Estimates for ideal, clean interfaces

estimated r2SCAN+rVV10 gives PtSn₂(110)/TiO(001) an interfacial work of separation of 1.83 J/m2.